orthorhombic Ca4SiO2 (Amm2); ML-DFT-r2SCAN; bulk modulus: 63 GPa
orthorhombic LiAl2PS2 (100) surface (Cmc2_1), from the bulk band edges; ML-r2SCAN+rVV10; ionization potential: 6.05 eV
MnPS3(001) [C2/m] on top of GaP(110) [F-43m]; ML-r2SCAN+rVV10 with HSE06 band edges; valence offset (film less substrate): -1.16 eV
NaYBeF6 (P21/m); ML-DFT-HSE06; predicted band gap: 9.95 eV
PdSi3P2 (P1), S on P's site; ML-r2SCAN with HSE06 band edges (remark: further charges may be stable); transition level above valence band (+1/0): 0.58 eV
monolayer GaTe on As(01-12); ML-r2SCAN+rVV10; unrelaxed work of separation: 0.28 J/m²
triclinic CuICl (P-1); ML-r2SCAN+rVV10; mean electron effective mass: 2.61 electron masses
RbCuP2 (C2/m); ML-DFT-HSE06; predicted band gap: 1.00 eV
a-Sn0.34W0.26Sc0.22In0.18Ox; ML-r2SCAN+rVV10 (remark: a learned potential made the glass); formation energy: -2.31 eV/atom
Cu (P63/mmc), (11-20) surface; ML-r2SCAN+rVV10; work function: 4.63 eV
tetragonal Hf2Zn (107) surface (I4/mmm); ML-r2SCAN+rVV10; work function: 4.02 eV
Pb(001)–Ca-ended CaZrO3(010) interface; ML-r2SCAN+rVV10 with HSE06 band edges; electron barrier: 2.24 eV
amorphous Hf62La27N11 oxide; ML-r2SCAN+rVV10 (remark: a learned potential made the glass); Young's modulus: 118 GPa
triclinic SrMgCdS3 (P-1), evaluated at temperature T = 300 K; ML-r2SCAN+rVV10; isotopically pure lattice thermal conductivity: 1.46 W/(m K)
triclinic Na4CO4 (P-1); ML-DFT-r2SCAN; electronic permittivity: 2.31
trigonal ordered ZnTe0.5Se0.5 (P3m1), nitrogen substituting for tellurium, optimal growth conditions for forming the defect; ML-r2SCAN+rVV10 with HSE06 band edges (remark: further charges may be stable); formation energy with Fermi level in mid gap: 1.34 eV
V3O4 (Cmmm), (201) surface, from the bulk band edges; ML-DFT-HSE06; ionization potential: 4.37 eV
tetragonal NbAl2P2 (I4/mmm); ML-DFT-r2SCAN; resistivity at 300 K: 26.2 μΩ cm
LiCl(100) [Fm-3m] on top of HfSe3(101) [P2_1/m]; ML-r2SCAN+rVV10 with HSE06 band edges; valence offset (film less substrate): -2.72 eV
a-Ti0.48Ta0.31Nb0.21Ox; ML-r2SCAN+rVV10 (remark: a learned potential made the glass); formation energy: -3.10 eV/atom
orthorhombic RbCuSe (Pnma); ML-DFT-r2SCAN; predicted band gap: 1.99 eV
orthorhombic KZn2H5 (Pnma); ML-DFT-r2SCAN; electronic permittivity by r2SCAN: 3.18
a-Se0.89Te0.09Sb0.02; ML-r2SCAN+rVV10 (remark: a learned potential made the glass); density: 4.42 g/cm³
NaAsCr4Te8 (F-43m); ML-r2SCAN+rVV10 (remark: without LO-TO splitting); highest zone-center phonon frequency: 247 cm⁻¹